Surrogate-model predictions (not first-principles results)

With ML-r2SCAN, we obtain for one copper and one zinc atom with their lattice sites swapped in La2Cu2Zn15 (#166) (charge: 0) an antisite pair formation energy (nearby sites) of -0.1 eV.
Calculations on one aluminum and one tungsten atom with their lattice sites swapped in WAl4 (#8) (charge: 0) with ML-r2SCAN yield an antisite pair formation energy (nearby sites) of 1.3 eV.